Estimated by a model fitted to DFT

estimated DFT-HSE06 predicts that the (Mn_{i}–Si_{Hf}) defect complex in polar orthorhombic HfO2 in Pca21, No. 29 has a binding energy of the complex for Si_{Hf}[0] + Mn_{i}[3+] ⇌ (Si_{Hf}–Mn_{i})[3+] (positive = bound) of 1.72 eV.
ML-estimated DFT-HSE06 gives interstitial F next to interstitial Li in beta-Ga2O3 in C2/m a binding energy of the complex for F_{i}[0] + Li_{i}[+] ⇌ (F_{i}–Li_{i})[+] (positive = bound) of 0.37 eV.
surrogate DFT-HSE06 predicts that the (O_{i}–Co_{i}) defect complex in Si has a binding energy of the complex for E_F = E_v + E_g/2 (positive = bound) of 0.41 eV.
ML-estimated DFT-HSE06 gives the (I_{N}–Cl_{N}) defect complex in GaN a binding energy of the complex for n-type limit, E_F = E_c (positive = bound) of 0.14 eV.
ML-predicted DFT-HSE06 gives the (v_{N}–Ga_{O}) defect complex in sinoite (Si2N2O) a binding energy of the complex for Ga_{O}[0] + v_{N}[0] ⇌ (Ga_{O}–v_{N})[0] (positive = bound) of 2.68 eV.
ML-predicted DFT-HSE06 predicts that Nb on Si's site next to a vacancy of Si in alpha-quartz SiO2 in P3221 has a binding energy of the complex for Nb_{Si}[+] + v_{Si}[2-] ⇌ (Nb_{Si}–v_{Si})[-] (positive = bound) of 4.74 eV.
ML-predicted DFT-HSE06 predicts that Ca on Ga's site next to Hf on In's site in InGaZnO4 in P2/m (an ordered alloy) has a binding energy of the complex for E_F = E_v + E_g/2 (positive = bound) of 0.44 eV.
surrogate DFT-HSE06 predicts that an interstitial vanadium atom paired with an arsenic-for-silicon substitution in beta-Si3N4 has a binding energy of the complex for p-type limit, E_F = E_v (positive = bound) of -1.29 eV.
ML-predicted DFT-HSE06 gives Te on O's site next to interstitial H in HfZrO4 in Pc (an ordered alloy) a binding energy of the complex for Te_{O}[4+] + H_{i}[+] ⇌ (Te_{O}–H_{i})[5+] (positive = bound) of -0.2 eV.
ML-predicted DFT-HSE06 predicts that the (Si_{C}–Br_{C}) defect complex in diamond (C) has a binding energy of the complex for Br_{C}[3+] + Si_{C}[0] ⇌ (Br_{C}–Si_{C})[3+] (positive = bound) of -0.37 eV.
ML-predicted DFT-HSE06 predicts that Li on Al's site next to interstitial Cr in alpha-Al2O3 in R-3c has a binding energy of the complex for E_F = E_v + E_g/2 (positive = bound) of 2.06 eV.
ML-DFT-HSE06 predicts that a vanadium-for-carbon substitution paired with a strontium-for-carbon substitution in 4H-SiC in P63mc, No. 186 has a binding energy of the complex for Sr_{C}[-] + vanadium_{C}[0] ⇌ (Sr_{C}–vanadium_{C})[-] (positive = bound) of 1.51 eV.
ML-estimated DFT-HSE06 gives Ta on Zr's site next to Zn on Zr's site in monoclinic ZrO2 in P21/c a binding energy of the complex for Ta_{Zr}[+] + Zn_{Zr}[+] ⇌ (Ta_{Zr}–Zn_{Zr})[2+] (positive = bound) of 0.03 eV.
ML-DFT-HSE06 predicts that Se on O's site next to a vacancy of O in wurtzite ZnO in P63mc has a binding energy of the complex for Se_{O}[0] + v_{O}[0] ⇌ (Se_{O}–v_{O})[0] (positive = bound) of 0.29 eV.
estimated DFT-HSE06 gives the (Ta_{Ga}–S_{P}) defect complex in GaP a binding energy of the complex for neutral pair from neutral constituents (positive = bound) of 0.87 eV.
ML-estimated DFT-HSE06 gives the (Y_{In}–Al_{In}) defect complex in bixbyite In2O3 in Ia-3, No. 206 a binding energy of the complex for Al_{In}[+] + Y_{In}[0] ⇌ (Al_{In}–Y_{In})[+] (positive = bound) of 0.15 eV.
estimated DFT-HSE06 predicts that the (v_{O}–Li_{Sn}) defect complex in rutile SnO2 in P42/mnm, No. 136 has a binding energy of the complex for Li_{Sn}[2-] + v_{O}[2+] ⇌ (Li_{Sn}–v_{O})[0] (positive = bound) of 2.88 eV.
estimated DFT-HSE06 gives the (Ti_{Be}–Mg_{Be}) defect complex in bromellite (BeO) a binding energy of the complex for Mg_{Be}[2-] + Ti_{Be}[-] ⇌ (Mg_{Be}–Ti_{Be})[3-] (positive = bound) of 0.89 eV.
ML-predicted DFT-HSE06 predicts that the (Cr_{i}–Lu_{La}) defect complex in hexagonal La2O3 in P-3m1, No. 164 has a binding energy of the complex for Lu_{La}[0] + Cr_{i}[2-] ⇌ (Lu_{La}–Cr_{i})[2-] (positive = bound) of 0.37 eV.
ML-estimated DFT-HSE06 predicts that the (Be_{i}–Hf_{Al}) defect complex in AlN has a binding energy of the complex for Hf_{Al}[+] + Be_{i}[0] ⇌ (Hf_{Al}–Be_{i})[+] (positive = bound) of 0.74 eV.
surrogate DFT-HSE06 gives the (Sn_{Ga}–In_{Ga}) defect complex in GaAs a binding energy of the complex for In_{Ga}[0] + Sn_{Ga}[+] ⇌ (In_{Ga}–Sn_{Ga})[+] (positive = bound) of -0.02 eV.
ML-DFT-HSE06 gives the (Si_{O}–B_{Ge}) defect complex in alpha-quartz GeO2 in P3121, No. 152 a binding energy of the complex for Fermi level at the host's own trapped hole's level (positive = bound) of 3.83 eV.
ML-predicted DFT-HSE06 gives the (Zn_{Ge}–P_{Ge}) defect complex in Ge a binding energy of the complex for P_{Ge}[+] + Zn_{Ge}[2-] ⇌ (P_{Ge}–Zn_{Ge})[-] (positive = bound) of 0.9 eV.
ML-estimated DFT-HSE06 predicts that Ga on Y's site next to N on O's site in cubic Y2O3 in Ia-3 has a binding energy of the complex for E_F = E_v + E_g/2 (positive = bound) of 0.57 eV.